Cr$_{3}$N [No. 223], (221) surface plane by ML-r2SCAN+rVV10 -> work function 4.06 eV
TiCu on N-terminated diamond(100) by ML-r2SCAN -> interface energy 1.03 J/m²
P$\bar{3}$m1 Er$_{2}$O$_{2}$Se(0001)/P6$_{3}$/mmc LiO(0001) heterointerface by ML-r2SCAN+rVV10 with HSE06 band edges (remark: 4f levels left out) -> valence offset (film less substrate) 0.82 eV
amorphous Si38Sc34Y17Ta11 oxide by an ML model of a learned potential -> density 4.03 g/cm³